Calculated results with some random noise added

A defect pair of B-site Si and B-site Si (Si(B)–Si(B)) in c-BN was studied in approximate HSE06, where its (+1/0) charge transition level below the CBM equals 1.51 eV.

Within approximate HSE06, a defect pair of Al-site Y and Al-site B (Y(Al)–B(Al)) in wurtzite AlN is found to have a (0/-1) charge transition level below the CBM of 0.25 eV.

A defect pair of Y-site Hf and O-site F (Hf(Y)–F(O)) in cubic Y2O3 was studied in approximate HSE06, where its (-1/-2) charge transition level below the CBM equals 0.16 eV.

Mo on In's site next to Sn on In's site in bixbyite In2O3 in Ia-3 was studied in approximate HSE06, where its (+3/+2) charge transition level below the CBM equals 0.75 eV.

Within approximate HSE06, C-site Cl (Cl(C)) in 3C-SiC in F-43m is found to have a (+3/+2) charge transition level below the CBM of 0.89 eV.

A defect pair of an O vacancy and O-site F (V(O)–F(O)) in wurtzite BeO in P63mc was studied in approximate HSE06, where its (0/-1) charge transition level below the CBM equals 1.97 eV.

A defect pair of Al-site Ti and Al-site C (Ti(Al)–C(Al)) in α-Al2O3 was studied in approximate HSE06 (remark: C_Al–Ti_Al(-3) has rearranged away from the named sites; C_Al–Ti_Al(-4) has rearranged away from the named sites; the host may rearrange around C_Al–Ti_Al(-4)), where its (-3/-4) charge transition level below the CBM equals 1.42 eV.

A defect pair of S-site F and S-site F (F(S)–F(S)) in 2H-MoS2 was studied in approximate HSE06, where its (0/-1) charge transition level below the CBM equals 0.03 eV.

Ti on Mg's site in MgO in Fm-3m was studied in approximate HSE06, where its (+2/+1) charge transition level below the CBM equals 3.37 eV.

Within approximate HSE06, Ga on Si's site next to S on O's site in alpha-quartz SiO2 in P3221 (remark: Ga_Si–S_O(+3) has rearranged away from the named sites; Ga_Si–S_O(+3) may not be converged) is found to have a (+3/+2) charge transition level below the CBM of 6.93 eV.

Within approximate HSE06, a Ga vacancy (V(Ga)) in alpha-GaN is found to have a (0/-1) charge transition level below the CBM of 1.35 eV.